# ML estimates (not simulated directly)

When barium copper tin sulfide (BaCu2SnS4) (C2) is calculated with ML-r²SCAN (remark: without LO-TO splitting), the highest Γ-point phonon frequency is 360 cm-1.

We ran ML-r²SCAN on Ca26ZnF54 (Fm-3m) (remark: without LO-TO splitting) and found that its highest Γ-point phonon frequency is 452 cm-1.

When the monoclinic dirubidium molybdate (1 0 0) surface is calculated with ML-r²SCAN+rVV10, the surface energy is 0.35 J/m².

We ran ML-r²SCAN on Sr2Dy14AgPd7Au8 (P4/mmm) and found that its ω_p is 4.34 eV.

When amorphous Al-Y-Si-O-N (cation ratio Al:Y:Si = 59:22:19, N/(N+O) = 0.32) is calculated with ML-r²SCAN (remark: a learned potential made the glass), the static dielectric constant is 11.1.

When the (100) surface of PbHo2Te4 (P2/m) (from the bulk band edges) is calculated with ML-r²SCAN (remark: 4f levels left out), the E_vac − E_VBM is 4.64 eV.

We ran ML-r²SCAN+rVV10 on Fm-3m PbF2(111) on P63/mmc WSe2(0001) (remark: this method failed a lab check) and found that its work of separation (WoS) is 0.32 J/m².

When the Sr3BiBr3 (4 1 1) surface (I4132) is calculated with ML-r²SCAN+rVV10, the surface energy is 0.43 J/m².